{"compound": "amorphous As74Al26 oxynitride with 24% N", "method": "ML-r²SCAN", "remark": "a learned potential made the glass", "estimated gap with tail states [eV]": 2.73}
{"compound": "melt-quenched amorphous Te32Sb26Ge21Ga16Se5", "method": "ML-HSE", "remark": "a learned potential made the glass", "estimated E_gap (excl. tail states) [eV]": 1.37}
{"compound": "melt-quenched amorphous SiSrOxNy (Si:Sr = 56:44, O:N = 60:40)", "method": "ML-HSE", "remark": "a learned potential made the glass", "estimated gap with tail states [eV]": 3.77}
{"compound": "melt-quenched amorphous Te42As37Si21", "method": "ML-r²SCAN+D3", "remark": "a learned potential made the glass", "estimated E_gap (excl. tail states) [eV]": 1.24}
{"compound": "melt-quenched amorphous Ta2O5-MgO-SiO2 (molar ratio 27.4:39.5:33.1)", "method": "ML-r²SCAN", "remark": "a learned potential made the glass", "estimated gap with tail states [eV]": 3.89}
{"compound": "melt-quenched amorphous Si0.52Al0.23Ta0.18La0.07O1.64N0.2", "method": "ML-HSE", "remark": "a learned potential made the glass", "estimated gap with tail states [eV]": 4.33}
{"compound": "amorphous Y49Mg36Si15 oxide", "method": "ML-HSE", "remark": "a learned potential made the glass", "estimated gap with tail states [eV]": 5.02}
{"compound": "amorphous Sb54Ti30La13Sr3 oxide", "method": "ML-r²SCAN", "remark": "a learned potential made the glass", "estimated gap with tail states [eV]": 2.92}
{"compound": "amorphous La55Si34Ta11 oxynitride with 39% N", "method": "ML-HSE", "remark": "a learned potential made the glass", "estimated gap with tail states [eV]": 3.80}
{"compound": "melt-quenched amorphous Sb61Te20Se19", "method": "ML-r²SCAN+D3", "remark": "a learned potential made the glass", "estimated E_gap (excl. tail states) [eV]": 1.00}
{"compound": "melt-quenched amorphous Te85Si15", "method": "ML-r²SCAN+D3", "remark": "a learned potential made the glass", "estimated E_gap (excl. tail states) [eV]": 1.02}
{"compound": "melt-quenched amorphous Si25Te75", "method": "ML-HSE", "remark": "a learned potential made the glass", "estimated E_gap (excl. tail states) [eV]": 1.66}
{"compound": "melt-quenched amorphous Se44Ge39As11Si6", "method": "ML-HSE", "remark": "a learned potential made the glass", "estimated E_gap (excl. tail states) [eV]": 1.81}
{"compound": "melt-quenched amorphous Sb32Se26As21Ga12Te9", "method": "ML-HSE", "remark": "a learned potential made the glass", "estimated E_gap (excl. tail states) [eV]": 1.52}
{"compound": "melt-quenched amorphous Si0.59Ti0.35Al0.06O1.18N0.53", "method": "ML-r²SCAN", "remark": "a learned potential made the glass", "estimated gap with tail states [eV]": 2.00}
{"compound": "melt-quenched amorphous Al0.92Ta0.08O1.46N0.08", "method": "ML-HSE", "remark": "a learned potential made the glass", "estimated gap with tail states [eV]": 4.73}
{"compound": "melt-quenched amorphous S32As23Sb21Si21Te3", "method": "ML-HSE", "remark": "a learned potential made the glass", "estimated E_gap (excl. tail states) [eV]": 1.92}
{"compound": "melt-quenched amorphous MgO-SiO2-Al2O3 (molar ratio 69.9:22.6:7.5)", "method": "ML-HSE", "remark": "a learned potential made the glass", "estimated gap with tail states [eV]": 4.91}
{"compound": "amorphous Ga37Te63", "method": "ML-HSE", "remark": "a learned potential made the glass", "estimated E_gap (excl. tail states) [eV]": 1.63}
{"compound": "amorphous Ge27Si4Sb3Se55Te11", "method": "ML-HSE", "remark": "a learned potential made the glass", "estimated E_gap (excl. tail states) [eV]": 1.99}
{"compound": "amorphous Y64Si24Sc12 oxide", "method": "ML-HSE", "remark": "a learned potential made the glass", "estimated gap with tail states [eV]": 5.32}
{"compound": "melt-quenched amorphous Se60Te24Si16", "method": "ML-HSE", "remark": "a learned potential made the glass", "estimated E_gap (excl. tail states) [eV]": 2.00}
{"compound": "melt-quenched amorphous La2O3-Al2O3-SiO2 (molar ratio 42.6:21.3:36.1)", "method": "ML-HSE", "remark": "a learned potential made the glass", "estimated gap with tail states [eV]": 5.42}
{"compound": "melt-quenched amorphous Se37Te33As12Ga9Ge9", "method": "ML-HSE", "remark": "a learned potential made the glass", "estimated E_gap (excl. tail states) [eV]": 1.66}